Estimated by a model fitted to DFT

A substitutional tin impurity at the gallium site next to a substitutional magnesium impurity at the indium site in indium gallium zinc oxide (InGaZnO4) (space group P2/m) (ordered arrangement of the alloy atoms) was studied in surrogate HSE06 hybrid DFT (remark: shallow levels aren't counted), where its E(+/0) - E_VBM equals 0.16 eV.

Manganese in an interstitial position next to a substitutional iron impurity at the aluminum site in wurtzite aluminium nitride (space group P63mc) was studied in surrogate HSE06 hybrid DFT (remark: shallow levels aren't counted), where its E(+/0) - E_VBM equals 2.83 eV.

A substitutional palladium dopant next to a substitutional carbon dopant in diamond cubic elemental silicon was studied in ML-HSE06 hybrid DFT, where its association energy (> 0 is attractive) for C_{Si} (q = 0) + Pd_{Si} (q = 0) ⇌ (C_{Si}–Pd_{Si}) (q = 0) equals 0.62 eV.

Within estimated r2SCAN meta-GGA, vacancy-mediated beryllium diffusion on the boron sublattice in zinc blende boron nitride (q=-4) is found to have a migration barrier of 2.95 eV.

Within surrogate HSE06 hybrid DFT, a substitutional sodium impurity at the silicon site next to a substitutional boron impurity at the silicon site in sinoite (disilicon dinitride oxide) (remark: shallow levels aren't counted) is found to have an E(+/0) - E_VBM of 0.65 eV.

Within surrogate HSE06 hybrid DFT, nitrogen in an interstitial position next to a substitutional nitrogen dopant in carbon (C) (space group Fd-3m) is found to have an association energy (> 0 is attractive) for neutral pair from neutral constituents of 4.24 eV.

Fluorine in an interstitial position next to a substitutional molybdenum impurity at the hafnium site in m-hafnium dioxide was studied in ML-HSE06 hybrid DFT (remark: shallow levels aren't counted), where its E(0/−) - E_VBM equals 3.54 eV.

Hf on Ga's site next to interstitial Cu in wurtzite GaN (space group P63mc) was studied in surrogate HSE06 hybrid DFT (remark: shallow levels aren't counted), where its E(3+/2+) - E_VBM equals 0.03 eV.

Al on Zn's site next to Zr on Zn's site in zinc-blende ZnSe (space group F-43m) was studied in estimated HSE06 hybrid DFT (remark: shallow levels aren't counted), where its E(2+/+) - E_VBM equals 1.53 eV.

Within ML-predicted HSE06 hybrid DFT, nickel in an interstitial position next to a substitutional chlorine impurity at the oxygen site in periclase (magnesia) (remark: shallow levels aren't counted) is found to have an E(4+/3+) - E_VBM of 0 eV.

Within ML-predicted HSE06 hybrid DFT, Pt migration by the interstitial mechanism in YOF (space group R-3m) (rhombohedral, charge 0) is found to have a migration barrier of 1.36 eV.

A substitutional selenium impurity at the carbon site next to a substitutional scandium impurity at the silicon site in 4H-carborundum (space group P63mc) was studied in surrogate HSE06 hybrid DFT, where its association energy (> 0 is attractive) for Sc_{Si} (q = -1) + Se_{C} (q = 0) ⇌ (Sc_{Si}–Se_{C}) (q = -1) equals 0.5 eV.

A substitutional zinc impurity at the aluminum site next to a substitutional scandium impurity at the aluminum site in alpha-aluminium oxide (space group R-3c) was studied in surrogate HSE06 hybrid DFT (remark: shallow levels aren't counted), where its E_CBM - E(0/−) equals 7.01 eV.

A substitutional phosphorus impurity at the oxygen site next to a substitutional magnesium impurity at the lanthanum site in hexagonal lanthanum(III) oxide was studied in estimated HSE06 hybrid DFT (remark: shallow levels aren't counted), where its E_CBM - E(0/2−) equals 2.31 eV.

Diffusion of interstitial silicon in zinc blende boron monoarsenide (q=+2) was studied in ML-predicted r2SCAN meta-GGA, where its migration barrier equals 1.65 eV.

Within ML-predicted HSE06 hybrid DFT, a substitutional sodium impurity at the beryllium site next to a substitutional molybdenum impurity at the beryllium site in wurtzite beryllia is found to have an association energy (> 0 is attractive) for Mo_{Be} (q = 0) + Na_{Be} (q = -1) ⇌ (Mo_{Be}–Na_{Be}) (q = -1) of 0.32 eV.

Mo on Ge's site next to interstitial Li in diamond-cubic Ge (space group Fd-3m) was studied in ML-estimated HSE06 hybrid DFT, where its association energy (> 0 is attractive) for Fermi energy at the valence band edge equals -0.38 eV.

Within ML-predicted HSE06 hybrid DFT, a substitutional tungsten impurity at the zirconium site next to a substitutional titanium impurity at the zirconium site in monoclinic zirconium oxide is found to have an association energy (> 0 is attractive) for Ti_{Zr} (q = +1) + W_{Zr} (q = +2) ⇌ (Ti_{Zr}–W_{Zr}) (q = +3) of -0.04 eV.

A substitutional barium impurity at the calcium site next to a substitutional boron impurity at the calcium site in calcium difluoride (CaF2) (space group Fm-3m) was studied in ML-predicted HSE06 hybrid DFT (remark: shallow levels aren't counted), where its E(+/−) - E_VBM equals 7.56 eV.

C on Mo's site next to interstitial Li in 2H-MoS2 (space group P63/mmc) was studied in ML-predicted HSE06 hybrid DFT, where its association energy (> 0 is attractive) for Fermi energy at the conduction band edge equals 1.49 eV.

Within ML-estimated r2SCAN meta-GGA, diffusion of interstitial iron in orthorhombic yttrium trifluoride (q=+2) is found to have a migration barrier of 1.5 eV.

Within ML-HSE06 hybrid DFT, diffusion of interstitial bromine in rhombohedral lanthanum aluminum oxide (q=+1) is found to have a migration barrier of 1.62 eV.

Within surrogate HSE06 hybrid DFT, a substitutional tin impurity at the gallium site next to a substitutional niobium impurity at the gallium site in CuAu-I ordered InGaAs2 (ordered arrangement of the alloy atoms) is found to have an association energy (> 0 is attractive) for Nb_{Ga} (q = +2) + Sn_{Ga} (q = +1) ⇌ (Nb_{Ga}–Sn_{Ga}) (q = +3) of -0.51 eV.

Ge migration by the interstitial mechanism in HfSiO4 (space group I41/amd) (zircon-type, charge +2) was studied in estimated HSE06 hybrid DFT, where its migration barrier equals 0.66 eV.

C on Sr's site next to Ga on Ti's site in tetragonal SrTiO3 (space group I4/mcm) was studied in ML-HSE06 hybrid DFT (remark: shallow levels aren't counted), where its E_CBM - E(−/3−) equals 0.17 eV.

Diffusion of interstitial tin in zinc blende ZnTe (q=+4) was studied in surrogate r2SCAN meta-GGA, where its migration barrier equals 1.47 eV.

A substitutional phosphorus impurity at the oxygen site next to a substitutional carbon impurity at the oxygen site in low quartz (silicon dioxide) was studied in ML-predicted HSE06 hybrid DFT, where its association energy (> 0 is attractive) for C_{O} (q = +2) + P_{O} (q = +1) ⇌ (C_{O}–P_{O}) (q = +3) equals 1.6 eV.

As on Sc's site next to a vacancy of Sc in cubic Sc2O3 (space group Ia-3) was studied in ML-predicted HSE06 hybrid DFT, where its association energy (> 0 is attractive) for As_{Sc} (q = +2) + V_{Sc} (q = 0) ⇌ (As_{Sc}–V_{Sc}) (q = +2) equals 0.98 eV.

A substitutional beryllium impurity at the hafnium site next to a substitutional aluminum impurity at the hafnium site in hafnium zirconate (HfZrO4) (space group Pc) (ordered arrangement of the alloy atoms) was studied in ML-HSE06 hybrid DFT, where its association energy (> 0 is attractive) for neutral pair from neutral constituents equals 1.43 eV.

Within ML-HSE06 hybrid DFT, Mo on Sn's site next to interstitial C in alpha-SnO (space group P4/nmm) is found to have an association energy (> 0 is attractive) for Fermi energy at mid-gap of 0.35 eV.

Within estimated HSE06 hybrid DFT, a substitutional yttrium impurity at the gallium site next to a substitutional carbon impurity at the arsenic site in zinc blende gallium(III) arsenide is found to have an association energy (> 0 is attractive) for C_{As} (q = -1) + Y_{Ga} (q = 0) ⇌ (C_{As}–Y_{Ga}) (q = -1) of 0.31 eV.

Within ML-HSE06 hybrid DFT, a vacancy on the sulfur sublattice next to a substitutional hafnium impurity at the tungsten site in tungstenite (tungsten disulphide) (space group P63/mmc) is found to have an association energy (> 0 is attractive) for neutral pair from neutral constituents of 0.35 eV.